These calculated values have been blurred a little, so none is exact

Compound	Case	Method	Association energy (> 0 is attractive) for (Au(Si)-C(Si))⁰ formed from Au(Si)⁰ + C(Si)⁰ [eV]
c-Si	substitutional Au next to substitutional C	approximate HSE06	0.71